Estimates, from a fitted model

For each compound: ML-estimated direct bandgap [eV]; ML-estimated melting temperature [K]; ML-estimated heat of formation [eV per atom]
Ba$_{2}$LuNbO$_{6}$, 4.13 2800 -3.43
Ca$_{1.7}$Eu$_{0.3}$PtN$_{2}$, 0.87 1600 -0.92
K$_{2}$NiC$_{2}$, 2.02 1100 0.02
SrTe$_{3}$, 0.89 1100 -0.95
Hg$_{2}$(H$_{4}$SeCl$_{6}$)(H$_{6}$SeCl$_{6}$)·2H$_{2}$O, 3.93 350 -0.71
BInS$_{3}$, 3.24 1100 -0.62
Cs$_{4}$BPt$_{2}$N$_{5}$, 1.98 980 -0.35
Hg$_{3}$Te$_{2}$Cl$_{1.9}$H$_{0.1}$, 2.67 670 -0.45
Al$_{0.06}$Bi$_{1.94}$O$_{3}$, 3.32 1100 -1.30
Na$_{2}$Ta$_{4}$S$_{11}$, 1.07 1300 -1.13
K$_{3}$TaO$_{4}$, 5.38 1300 -2.51
Ag$_{2}$SiS$_{3}$, 2.91 1000 -0.49
TlAgS$_{2}$, 1.08 880 -0.19
Al$_{0.41}$Ga$_{1.59}$O$_{3}$, 5.45 2000 -2.50
aluminium monosulfide, 3.59 1400 -1.22
Sb$_{2}$S$_{0.02}$Se$_{2.98}$, 1.17 860 -0.26
Rb$_{2}$Pt$_{3}$S$_{3.6}$Sn$_{0.4}$, 2.15 1200 -0.76
As$_{4}$C$_{10}$Cl$_{4}$GeH$_{28}$, 5.17 320 -0.16
EuYAgSe$_{3}$ [#62], 1.69 1500 -1.72
Ba$_{2}$BNbO$_{6}$, 4.07 1900 -3.13
MnS3La, 1.27 1600 -1.74
V$_{3}$N$_{5}$ [#15], 1.10 1600 -0.70
ZrCu$_{4}$Se$_{4}$, 1.55 1300 -0.65
TbZn6BiMo4O21, 3.98 1400 -2.03
DyO4Pd3, 0.88 1800 -1.61
NiWS4, 0.93 1200 -0.56
Si$_{0.026}$Ge$_{0.966}$Sn$_{0.0077}$N$_{0.0003}$, 0.87 950 -0.01
Rb2DyCl5, 6.76 980 -2.48
Nb$_{2}$O$_{4.85}$S$_{0.15}$, 3.32 1700 -2.78
Al$_{4}$Se$_{3}$O, 2.39 1300 -1.26
C$_{6}$In$_{4}$Si$_{3}$, 2.04 1400 0.29
Tl$_{2}$Al$_{2}$SeS$_{3}$, 2.25 1100 -0.97